Estimated by a model fitted to DFT

a MgCu$_{2}$(110) [Fd-3m]/SrAg$_{5}$(0001) [P6/mmm] stack was studied in surrogate r2SCAN+rVV10, where its work of separation per unit area equals 2.16 J/m^2.
Within surrogate r2SCAN+rVV10, a SrHCl(001) [P4/nmm]/LaOF(001) [P4/nmm] stack is found to have a work of separation per unit area of 1.06 J/m^2.